formula, symmetry, case, theory, remark, result
Mg3La contact on 6H-SiC (000-1), -, -, ML-r2SCAN with HSE06 band edges, this method failed a lab check, electron barrier 1.07 eV
SrAsSe2, C2, -, ML-r2SCAN+rVV10, -, hole mass 1.03 m_e
glassy Si0.44B0.38Ca0.18O1.63, -, -, ML-r2SCAN+rVV10, a learned potential made the glass, formation energy -2.89 eV/atom
NaHg2InTe4, No. 82, -, ML-r2SCAN, -, estimated band gap 0.55 eV
Ba5Co3NiGe4, No. 123, -, ML-r2SCAN, -, phonon-limited resistivity at 300 K 78 μΩ cm
Mn2GeWSeO10, No. 71, -, ML-r2SCAN+rVV10, -, estimated band gap 0.71 eV
Ta, No. 229, dilute Sb dopant, ML-r2SCAN, -, heat of solution from its element -0.46 eV
Fr3La(AsO4)2, No. 164, -, "ML-r2SCAN, without spin-orbit coupling, averaged at 300 K, over all directions", -, mean hole mass 8.5 mₑ
Na2AgBi, Cmcm, -, ML-r2SCAN, without LO-TO splitting, highest zone-center phonon frequency 191 cm-1
β-Al0.5Ga1.5O3/β-AlInO3 on β-AlIn0.25Ga0.75O3(010), -, -, an ML model of a dielectric-dependent hybrid with spin–orbit coupling, this method failed a lab check, electron barrier from the first layer into the second -0.49 eV
glassy Ga5S9Se71Sr15, -, -, ML-r2SCAN+D3, a learned potential made the glass, formation energy -0.40 eV/atom
ZnAlPS, No. 26, Cr substitutional on Zn (Cr_Zn), "an ML model of the study of a defect (r2SCAN, against HSE06's band edges, with one trapped carrier's self-interaction removed)", further charges may be stable, "defect's formation energy in mid-gap, under the growth that favours it 0.99 eV"